Learned estimates of DFT results for possibly hypothetical materials (not simulated directly).

O6Ru2V (space group C2/m, no. 12) by ML-r²SCAN => lead of parallel spins over the best other order -28 meV per magnetic atom